Approximate values from a learned model for materials that may not exist:

Calculations on triclinic O<sub>24</sub>H<sub>16</sub>Cd<sub>2</sub>P<sub>18</sub> (P-1, triclinic) with ML-r2SCAN+rVV10 shifted to the HSE06 gap yield a long-wavelength refractive index of 1.8.

With ML-r2SCAN, we obtain for tetragonal Ca<sub>2</sub>Rh<sub>3</sub>GaGe<sub>4</sub> (P-4m2, tetragonal) a minimum Drude plasma frequency over polarization directions of 2.8 eV.

With ML-r2SCAN+U, we obtain for PbV7O12 (Im-3) an interband imaginary permittivity ε″ at 3 eV of 2.3.

Calculations on monoclinic Gd<sub>2</sub>Ge<sub>2</sub>O<sub>7</sub> (C2/m, monoclinic) with ML-r2SCAN shifted to the HSE06 gap yield an estimated absorption edge offset above E<sub>g</sub> of 0.16 eV.

Calculations on monoclinic Mg<sub>2</sub>InAu<sub>3</sub> (Cm, monoclinic) with ML-r2SCAN yield an interband imaginary permittivity ε″ at 0.75 eV of 61.

Calculations on tetragonal W<sub>2</sub>BiB<sub>2</sub> (P4/mbm, tetragonal) with ML-r2SCAN yield an interband ε<sub>2</sub> averaged over 800–2500 nm of 34.

With ML-r2SCAN, we obtain for a neutral vacancy on the Mo sublattice (V<sub>Mo</sub>) in cubic MoP (Pm-3m, cubic) (Mo-rich) a ΔM<sub>tot</sub> of 0.0 Bohr magnetons.

With ML-r2SCAN, we obtain for monoclinic YBiSn<sub>2</sub>O<sub>7</sub> (P2<sub>1</sub>, monoclinic) (evaluated at temperature T = 300 K) a heat capacity at constant volume (C<sub>v</sub>) of 2.5 MJ/(m³ K).